The following values are all machine-learning estimates of the named functional's results, rather than calculations or measurements. Some random noise has been added.

What does surrogate HSE06 give for the complex binding energy (sum of the two neutral formation energies minus that of the neutral pair) of SiGe, ordered as zinc blende (the real alloy is random) with the O_i defect sitting right next to one Cd atom in place of a host Ge atom? 1.0 eV.
Applied to Ga occupying one Si site located at the Si(111)/Au boundary (remark: an idealized interface), surrogate r2SCAN gives the interfacial segregation energy (energy at the preferred interface site, taking the semiconductor interior as zero) as -0.8 eV.
The surrogate r2SCAN prediction for the work of adhesion (energy per area to part the interface into relaxed surfaces, leaving the impurity where the energy is lower) of the Y(0001)-on-MgO(001) (rock salt structure) interface carrying F at 5.1 atoms per nm² (remark: not checked against measurements) is 0.4 J/m2.
For the pair binding energy (neutral charge states, negative if unbound) for the O vacancy adjacent to one Na atom in an interstitial position in Y2O3 (Ia-3), the surrogate HSE06 value is about 1.4 eV.
Our surrogate HSE06 estimate of the overall cluster binding energy (all species neutral, positive when more stable than the fully separated parts) for a vacant site bordered by one N and one Sn in substitutional positions in germanium is 2.44 eV.
At the surrogate r2SCAN level, the relaxed separation work (lower of the values for leaving the impurity on the film or on the substrate) for the AgMg(110)-on-Si-ended Ti3SiC2(0001) (312 MAX structure) interface carrying an amount of S equivalent to 0.42 ML (remark: not checked against measurements) is 0.6 J/m2.
We consider Br on the N sublattice directly beside a single Y atom replacing Al in wurtzite AlN, for which the surrogate HSE06 pair dissociation energy (energy needed to split the neutral pair into isolated neutral defects) is 0.4 eV.
